Estimated by a model fitted to DFT

| Crystal | Space group | System | Theory | Result |
|---|---|---|---|---|
| crystalline InGaZnO4, with Ga and Zn ordered in rows | - | Al at a site normally held by In in the first coordination shell of O at an interstitial site | estimated HSE06 | binding energy (positive if they attract) (Al_In(+1) + O_i(+1) → Al_In–O_i(+2)) 0.73 eV |
| wurtzite AlN | - | Co interstitial beside a Sr_Al substitution | ML-HSE06 | binding energy of the complex formed via Sr_Al(-1) + Co_i(-1) → Sr_Al–Co_i(-2) 0.14 eV |
| wurtzite ZnO | P63mc | B on Zn's site next to interstitial Ni | estimated HSE06 | fixed-charge binding energy (q = +1) 0.61 eV |
| monoclinic ZrO2 | P21/c | Zn in place of one Zr atom paired with interstitial Cu | ML-predicted HSE06 | defect-pair binding energy for Zn_Zr(-2) + Cu_i(+2) → Zn_Zr–Cu_i(0) 1.78 eV |
| θ-Al2O3 | C2/m | nearest-neighbor pair of a nickel interstitial and selenium replacing an oxygen atom | ML-HSE06 | stabilization energy of the pair in Se_O(0) + Ni_i(0) → Se_O–Ni_i(0) 0.47 eV |
| rhombohedral LaAlO3 | - | Y_Al-F_i complex | ML-predicted HSE06 | binding energy (Fermi level at the conduction band's bottom) 0.58 eV |
| quartz (silica) | No. 154 | interstitial vanadium adjacent to substitutional C on the O site | ML-estimated hybrid DFT (HSE06) | E<sub>bind</sub> (C<sub>O</sub><sup>1-</sup> + vanadium<sub>i</sub><sup>1+</sup> → (C<sub>O</sub>–vanadium<sub>i</sub>)<sup>0</sup>, positive if bound) 3.78 eV |
| rutile TiO2 | P42/mnm | Ag substituting for Ti next to the Y_Ti substitutional defect | surrogate HSE06 | neutral complex dissociation energy 0.47 eV |
| monoclinic HfO2 | - | lanthanum on the hafnium site paired with a potassium atom at an interstitial site | ML-HSE06 | complex binding energy, La_Hf(0) + K_i(+1) → La_Hf–K_i(+1) 0.24 eV |
| HfZrO4 | Pc | nearest-neighbor pair of sodium on the hafnium site and a fluorine atom occupying an oxygen site, an ordered alloy | ML-estimated HSE06 | complex binding energy for total charge 0 0.89 eV |
| orthorhombic Si2N2O | - | As_O substitution next to an O_N substitution | surrogate HSE06 | charge-conserving binding energy for As_O(-1) + O_N(-1) → As_O–O_N(-2) 0.29 eV |
| rock-salt MgO | - | Cr atom at an interstitial site beside Ti on the Mg site | ML-estimated HSE06 | binding energy with the Fermi level at the conduction band's bottom 0.97 eV |
| ZrSiO4 | I41/amd | Fe on the Si sublattice immediately neighbouring a single P atom replacing Si | ML-predicted HSE06 | binding energy with the Fermi level at mid-gap 0.39 eV |
| bixbyite In2O3 | - | Ca on In's site next to F on O's site | estimated HSE06 | association energy for Ca_In(-1) + F_O(+1) → Ca_In–F_O(0) 0.73 eV |
| silicon | - | extra Cu atom between lattice sites and the Au-on-Si substitution on neighbouring sites | estimated HSE06 | binding energy of the complex formed via Au_Si(-1) + Cu_i(+1) → Au_Si–Cu_i(0) 0.87 eV |
| tetragonal GeO2 | - | Lu replacing a Ge atom beside Ca in place of one Ge atom | ML-estimated HSE06 | binding energy (positive if they attract) (Ca_Ge(-1) + Lu_Ge(-1) → Ca_Ge–Lu_Ge(-2)) 0 eV |